compound, symmetry, method, result
HfAt₂, P-3m1, ML-r²SCAN+rVV10 shifted to the HSE06 gap, estimated onset–gap separation (E_onset − E_gap) 0.36 eV
"KCl(100) covered by rhombohedral InSe(0001), fit 2", -, ML-r²SCAN+rVV10, dipole-induced potential shift at the interface 0.2 eV
LaRuPdP₂, C2/c, ML-DFT (r2SCAN), perceptual lightness L* 73
TlCrCl₆, R-3, ML-r²SCAN+U, density ρ 3.9 g/cm^3
Mg₅CdO₆, C2/m, ML-DFT (r2SCAN), mean LO phonon frequency ωLO 79 meV
AlAsO₄, I4₁/amd, ML-DFT (r2SCAN), vibrational Helmholtz free energy at 298 K 67 meV per atom
Mg₇Ga₃, C2/m, ML-DFT (r2SCAN), daylight transmission at 10 nm thickness 13 %
weberite-type Sm₃TaO₇, C222₁, ML-r²SCAN shifted to the HSE06 gap, refractive index at 589 nm for light polarized along c 2.0